This document contains no calculations or measurements, only machine-learned estimates of what each named method would give. Some random noise has been added.

The surrogate HSE06 number for the neutral-interstitial binding energy of Zr at an interstitial site attached to the vacancy-dopant cluster AsV in Si (Fd-3m) is 3.04 eV.
For an interstitial C atom immediately neighbouring an extra Al atom between lattice sites in zinc-blende ZnSe, surrogate HSE06 gives the neutral binding energy (referenced to the two isolated neutral defects, positive if pairing is favoured) as 3.73 eV.
In the case of one Hf atom in an interstitial position adjacent to Al at an interstitial site in GaN, the binding energy (neutral pair relative to its separate neutral parts, positive if bound) from surrogate HSE06 is -0.08 eV.
Checked the surrogate HSE06 pair binding strength (energy by which the neutral pair lies below its separate neutral constituents) for the Co interstitial in the first coordination shell of interstitial W in α-Al2O3 and got 0.99 eV.
The value we adopt for the surrogate HSE06 binding energy (drop in energy from two distant neutral defects to one neutral pair) of B substituting for C as a nearest neighbour of an extra Hf atom between lattice sites in diamond is about 5.4 eV.
System: an extra Ti atom between lattice sites at the Si(001) face beneath a layer of K (bcc) (remark: an idealized interface); functional: surrogate r2SCAN; best-site segregation energy (interface minus semiconductor interior): 0.1 eV.
System: one S atom in place of a host Se atom immediately neighbouring the B_Zn substitutional defect in zinc-blende ZnSe (remark: all defects neutral); functional: surrogate HSE06; defect-pair binding energy: 0.63 eV.
The surrogate r2SCAN+rVV10 functional places the relaxed work of separation for Ta(110) on Ti2N(111) (anti-rutile structure) with 0.94 ML of F trapped beneath the film (remark: this method has passed no lab check, and failed one on pairs that react) at 1.0 J/m2.
For the amorphous Y0.8Ta0.2O1.7/SiGe3(001) interface with an interstitial Ag atom (remark: an idealized interface; a learned potential made the glass), we find the surrogate r2SCAN segregation energy to be -1.2 eV.
For a pair of adjacent defects in SiGe (F-43m) comprising one Au atom in an interstitial position and interstitial Fe, surrogate HSE06 gives the neutral-pair binding energy as 0.6 eV.
Entry for crystalline InGaZnO4, with Ga and Zn ordered in rows containing Bi at a site normally held by Ga and the F_O substitutional defect as nearest neighbours: surrogate HSE06 binding energy (cost of moving the two defects far apart, all species neutral) = 0.9 eV.
The surrogate HSE06 defect-defect binding energy for Cl at an interstitial site with the C_Zr substitutional defect as its nearest neighbour in monoclinic ZrO2 (remark: all defects neutral) is 0.69 eV.
The interfacial work of separation for the interface between Cu(001) and Pd2Si(11-21) (Fe2P structure) containing C at a dose of 4.7e14 cm^-2 (remark: not checked against measurements), according to surrogate r2SCAN, is 2.02 J/m2.
[surrogate HSE06] The binding energy for a monovacancy and one Ba atom in place of a host Si atom side by side in Si (remark: all defects neutral) is 3.7 eV.
Going by surrogate r2SCAN+rVV10, the interfacial work of separation for the Cu(111)/rock salt-type LiF(110) interface with O at 1/4 monolayer coverage (remark: this method failed a lab check: a work of adhesion's change between two substrates) should be 0.5 J/m².
Entry for the Cu(001)/W5Si3-type W5Si3(101) interface with O at a coverage of 1/2 ML (remark: this method has passed no lab check, and failed one on pairs that react): surrogate r2SCAN+rVV10 work of adhesion (energy per area to part the interface into relaxed surfaces, leaving the impurity where the energy is lower) = 1.5 J/m².
